Machine-learning estimates, not calculations

estimated r²SCAN+rVV10 predicts that delafossite PtCoO2 (0001) with a cubic SrTl (111) overlayer has a work of separation of 3.63 J/m². estimated r²SCAN+rVV10 predicts that B2 SmRh (110) with a cubic TaC (100) overlayer has a work of separation of 2.56 J/m². estimated r²SCAN+rVV10 gives monoclinic Pt3Si (10-1) with a cubic LaRu2 (110) overlayer a work of separation of 4.09 J/m². estimated r²SCAN+rVV10 gives orthorhombic Cs2P3 (001) with a trigonal Ti3O (10-10) overlayer (remark: this method failed a lab check: work of separation) a work of separation of 0.29 J/m². estimated r²SCAN+rVV10 predicts that I-42d AgGaTe2(101) on P21/m ZrS3(001) has a work of separation of 0.19 J/m². estimated r²SCAN+rVV10 predicts that P42/mnm V8N(100) on Im-3 IrAs3(100) (remark: this method failed a lab check: work of separation) has a work of separation of 4.59 J/m². estimated r²SCAN+rVV10 predicts that orthorhombic FeSe2 (001) with an orthorhombic TlF3 (010) overlayer has a work of separation of 1.44 J/m². estimated r²SCAN+rVV10 predicts that rhombohedral Ni3C (01-12) with a hexagonal TaB2 (10-11) overlayer has a work of separation of 3.94 J/m². estimated r²SCAN+rVV10 gives rhombohedral RbTbSe2 (10-14) with a hexagonal Ru (0001) overlayer (remark: this method failed a lab check: work of separation) a work of separation of 1.5 J/m². estimated r²SCAN+rVV10 gives Pmn21 Ag3AsS4(110) on Pnma Ca2SiO4(100) a work of separation of 0.68 J/m². estimated r²SCAN+rVV10 predicts that P4/mcc NbTe4(100) on Fm-3m Rh2P(110) has a work of separation of 1.21 J/m². estimated r²SCAN+rVV10 predicts that Sb(0001) on BaWO4(101) (scheelite structure) (remark: this method failed a lab check: a work of adhesion's change between two substrates) has a work of separation of 0.25 J/m².